Neural-network predictions:

compound & functional & GB segregation free energy [eV] \\
\hline
thallium in gold at 800 K & ML-DFT-r2SCAN & -0.37 \\